Calculated results with some random noise added

zinc-blende AlAs (F-43m), vacancy on the Al site beside substitutional C on the As sublattice by approximate HSE06 (remark: C_As–v_Al can rearrange into a lower defect; v_Al can rearrange into a lower defect) => binding energy of the -3 complex -0.57 eV
HfZrO4 (Pc), Sr_Hf-Y_Hf pair, an ordered alloy by approximate HSE06 (remark: the host may rearrange around Sr_Hf–Y_Hf(+1)) => +1/0 ionization level above the VBM 0.82 eV
bixbyite Y2O3, Ca on Y's site next to a vacancy of Y by approximate HSE06 (remark: Ca_Y–v_Y(-4) may not be converged) => binding energy (attraction positive) for Ca_Y(-1) + v_Y(-3) → Ca_Y–v_Y(-4) -1.06 eV
2H-WSe2, N_Se substitutional defect and N on the Se sublattice on neighbouring sites by approximate HSE06 (remark: N_Se–N_Se(-1) has its parts in two layers) => reaction energy gain for N_Se(-1) + N_Se(0) → N_Se–N_Se(-1) 0.08 eV
CaF2 (Fm-3m), Br migration by the interstitial mechanism, fluorite-type, charge -1 by approximate r2SCAN => diffusion barrier (within the (1 1 1) plane) 0.79 eV
2H-MoS2 (P63/mmc), extra, interstitial hydrogen atom by approximate HSE06 => transition level below conduction band (+1/0) 0.64 eV
ZnS (F-43m), 0 state of W_i, zinc-blende by approximate r2SCAN (remark: The program warned of excitonic_instability at the lowest form or on the highest hop, so an electronic state may not be the lowest; At the highest saddle the closed shell isn't the lowest electronic state; If the spin changes on the way, to 4 unpaired electrons, the barrier in r2SCAN could be as low as 0.61 eV; If the spin changes on the way, to 4 unpaired electrons, the barrier in HSE06 could be as low as 0.64 eV; If the spin changes on the way, to 2 unpaired electrons, the barrier in r2SCAN in the smaller cell could be as low as 0.98 eV) => rate-limiting migration barrier (in all three dimensions) 0.74 eV
MgO (Fm-3m), -2 state of the Be_Mg–V_Mg complex, rock-salt by approximate r2SCAN => rate-limiting migration barrier (in all three dimensions) 1.7 eV